Surrogate-model predictions for real and hypothetical materials

When a dilute P solute in face-centered tetragonal indium is calculated with ML-DFT-r2SCAN, the heat of solution ΔH_sol from the pure element is 0.86 eV.